Approximate values from a learned model for known or invented materials (not simulated directly)

crystal & functional & remark & result \\
\hline
Ge$_{0.15625}$Si$_{0.84375}$/Si$_{0.125}$Ge$_{0.84375}$Sn$_{0.03125}$ heterostructure on Ge(001) & ML-HSE06+SOC & this method failed a lab check & conduction band offset of Si$_{0.125}$Ge$_{0.84375}$Sn$_{0.03125}$ with respect to Si$_{0.84375}$Ge$_{0.15625}$ 0.7 eV \\
Ga$_{0.125}$In$_{0.875}$As/Al$_{0.875}$Ga$_{0.125}$As$_{0.0625}$P$_{0.9375}$ heterostructure on GaAs(110) & ML-HSE06+SOC & this method failed a lab check & conduction band offset of Al$_{0.875}$Ga$_{0.125}$As$_{0.0625}$P$_{0.9375}$ with respect to In$_{0.875}$Ga$_{0.125}$As 0.5 eV \\
GaSb/In0.75Al0.25P on InAs(001) & ML-HSE06+SOC & this method failed a lab check & conduction band offset of In$_{0.75}$Al$_{0.25}$P with respect to GaSb -0.2 eV \\
In$_{0.5625}$Al$_{0.4375}$As$_{0.25}$P$_{0.75}$/InP$_{0.25}$As$_{0.75}$ heterostructure on AlP$_{0.3125}$Sb$_{0.6875}$(110) & ML-HSE06+SOC & this method failed a lab check & conduction band offset of InAs$_{0.75}$P$_{0.25}$ with respect to In$_{0.5625}$Al$_{0.4375}$As$_{0.25}$P$_{0.75}$ -0.6 eV \\